MnMg2In (space group Cmcm) by ML-r²SCAN => estimated band gap 0.00 eV